{"compound": "I4/mcm CuAl2(211) on F-43m ZnS(110)", "method": "ML-r2SCAN+rVV10", "remark": "this method failed a lab check", "work of separation [J/m²]": 0.88}
{"compound": "Ti3AlC (110) on top of InP (110)", "method": "ML-r2SCAN+rVV10", "remark": "this method failed a lab check", "work of separation [J/m²]": 3.22}
{"compound": "LiOH (001) on top of ZnSiAs2 (100)", "method": "ML-r2SCAN+rVV10", "remark": "this method failed a lab check", "work of separation [J/m²]": 0.14}
{"compound": "I4/mcm Ta2Si(101) on R-3m KLaTe2(10-14), fit 2", "method": "ML-r2SCAN+rVV10", "remark": "this method failed a lab check", "work of separation [J/m²]": 1.30}
{"compound": "hexagonal MoS2 (0001) on top of KHgF3 (100), lattice match 4", "method": "ML-r2SCAN+rVV10", "remark": "this method failed a lab check", "work of separation [J/m²]": 0.48}
{"compound": "C2/c ZnSiO3(100) on P-6m2 WC(10-11)", "method": "ML-r2SCAN+rVV10", "remark": "this method failed a lab check", "work of separation [J/m²]": 2.62}
{"compound": "Ta2N (10-10) on top of hexagonal GaN (11-20)", "method": "ML-r2SCAN+rVV10", "remark": "this method failed a lab check", "work of separation [J/m²]": 3.39}
{"compound": "MgTe (10-10) on top of GaAs (100)", "method": "ML-r2SCAN+rVV10", "remark": "this method failed a lab check", "work of separation [J/m²]": 0.70}
{"compound": "Pnma Sb2S3(100) on Pnnm CaBr2(010), fit 2", "method": "ML-r2SCAN+rVV10", "remark": "this method failed a lab check", "work of separation [J/m²]": 0.20}
{"compound": "BaSnO3 (100) on top of ZnSiAs2 (101)", "method": "ML-r2SCAN+rVV10", "remark": "this method failed a lab check", "work of separation [J/m²]": 0.95}
{"compound": "FeP2 (101) on top of InP (110)", "method": "ML-r2SCAN+rVV10", "remark": "this method failed a lab check", "work of separation [J/m²]": 1.56}
{"compound": "hexagonal CuAlO2 (10-10) on top of K2MgH4 (001)", "method": "ML-r2SCAN+rVV10", "remark": "this method failed a lab check", "work of separation [J/m²]": 0.37}
{"compound": "Ni (110) on top of Si (110), lattice match 2", "method": "ML-r2SCAN+rVV10", "remark": "this method failed a lab check", "work of separation [J/m²]": 4.40}
{"compound": "tetragonal YSi2 (001) on top of Pd3Te2 (010)", "method": "ML-r2SCAN+rVV10", "remark": "this method failed a lab check", "work of separation [J/m²]": 2.58}
{"compound": "CaPtO3 (001) on top of K3Sb (0001)", "method": "ML-r2SCAN+rVV10", "remark": "this method failed a lab check", "work of separation [J/m²]": 1.59}
{"compound": "Na (110) on top of monoclinic ZrO2 (11-1)", "method": "ML-r2SCAN+rVV10", "remark": "this method failed a lab check", "work of separation [J/m²]": 0.61}
{"compound": "Pd (111) on top of YPt2 (100)", "method": "ML-r2SCAN+rVV10", "remark": "this method failed a lab check", "work of separation [J/m²]": 3.75}
{"compound": "Ag2GeO3 (001) on top of ZnSe (110)", "method": "ML-r2SCAN+rVV10", "remark": "this method failed a lab check", "work of separation [J/m²]": 1.14}
{"compound": "Ir2Si (010) on top of orthorhombic BaTiO3 (010)", "method": "ML-r2SCAN+rVV10", "remark": "this method failed a lab check", "work of separation [J/m²]": 1.45}
{"compound": "Y2BiO2 (101) on top of Cu (110), lattice match 2", "method": "ML-r2SCAN+rVV10", "remark": "this method failed a lab check", "work of separation [J/m²]": 1.57}
{"compound": "Fm-3m VN(100) on P-3m1 MgBr2(0001)", "method": "ML-r2SCAN+rVV10", "remark": "this method failed a lab check", "work of separation [J/m²]": 0.35}
{"compound": "SrTiO3 (100) on top of LaCuO3 (01-12)", "method": "ML-r2SCAN+rVV10", "remark": "this method failed a lab check", "work of separation [J/m²]": 2.70}
{"compound": "Fm-3m Al(100) on P-3m1 SrMg2N2(0001)", "method": "ML-r2SCAN+rVV10", "remark": "this method failed a lab check", "work of separation [J/m²]": 1.17}
{"compound": "Ru4Si3 (001) on top of ScTaO4 (110), lattice match 3", "method": "ML-r2SCAN+rVV10", "remark": "this method failed a lab check", "work of separation [J/m²]": 1.28}